Machine-learning estimates for materials that may not exist.

formula, space group, method, reflectivity at 650 nm [%]
Ti4C2SbP, P-3, ML-r2SCAN meta-GGA, 53.3
ZrVRu, "Imma, No. 74", ML-r2SCAN meta-GGA, 62.9
Y5Ir4Sn, P4/mmm, ML-r2SCAN meta-GGA, 61.7
Ca3Zn10In, "Immm, No. 71", ML-r2SCAN meta-GGA, 73.7
Sn2YNi6Rh9, "C2/m, No. 12", ML-r2SCAN meta-GGA, 65.5
SrZnAl3, "Cmcm, No. 63", ML-r2SCAN meta-GGA, 56.9
CaY3Nb2Ge6Pd8, "P-4m2, No. 115", ML-r2SCAN meta-GGA, 50.9
TiAuSi, "P-62m, No. 189", ML-r2SCAN meta-GGA, 51.3